Estimates only: a machine-learned model predicted what each named method would give, and no value below is a calculation or measurement. Some random noise has been added.

Estimated DFT-r2SCAN relaxed interfacial work of separation for the Fe (110)/NiGe (011) (MnP structure) interface with an amount of C equivalent to 0.26 ML (remark: not checked against measurements): 2.3 J m-2.
Based on estimated DFT-r2SCAN, the work of separation (relaxed separated slabs minus the joined interface, per unit area, with the impurity on its preferred side) for the Sr (001)/Ti-terminated Ti5Si3 (0001) (Mn5Si3 structure) junction incorporating Cr impurities at 1.0e15 cm⁻² (remark: not checked against measurements) is estimated at 1.4 J m-2.
This section concerns Cr (110) on LiCl (001) (rock salt structure) with 9.7e14 atoms/cm² of N where the two meet (remark: not checked against measurements), whose relaxed work of adhesion in estimated DFT-r2SCAN is 0.2 J m-2.
According to estimated r²SCAN+rVV10, the relaxed separation work (lower of the values for leaving the impurity on the film or on the substrate) for an interface holding 1.3e15 H atoms per square centimetre between CuPd (110) and RuO2 (100) (rutile structure) (remark: this method has passed no lab check, and failed one on pairs that react) equals 1.4 J m-2.
Evaluating the work of separation (relaxed separated slabs minus the joined interface, per unit area, with the impurity on its preferred side) for Ag (111) in contact with La2SiO5 (-101) (X1 oxyorthosilicate structure) across an interface containing a sheet density of 9.0e14 Ti atoms per cm² (remark: this method failed a lab check: a work of adhesion's change between two substrates) with estimated r²SCAN+rVV10 gives about 1.68 J m-2.
